Estimates, from a fitted model

# ML-estimated bandgap [electron volts]
CsNbTe2O7 = 3.70
MnNi2(PS4)2 = 1.79
Ba3Zr2WO9 [No. 12] = 1.59
Cd0.06Zn0.94O = 3.05
LiZnAsS4 = 2.60
Sb3Se2BrO11 = 3.63
Cs3Cl2AsGe11 [No. 9] = 1.21
Al0.7893In0.1973V0.9934Mo0.02O4 = 3.14
BaW2Si2O11 = 3.74
Y3AuO6 [P-1] = 2.76
Y1.73Sc0.27O3 = 5.75
Cu2V0.97Ta0.03O7P = 2.51
Al2Mn2O7 [No. 227] = 2.21
Fe3NbO7 = 1.90
Pb3FeTa1.99Nb0.01O9 = 2.12
LiBi3PbSe6 = 0.35
Br6Cs2InNa = 3.53
KMg4Ga5S12 = 3.36
Dy2MgCd5S9 = 2.50
KBr5Pb2 = 3.47
Sb2Se0.29Te2.71 = 0.33
BaNb0.4Fe0.6O3 = 2.02
Cs4Mg3MnF12 = 7.18
La4.75Y0.25CuTi2S5O7 = 1.58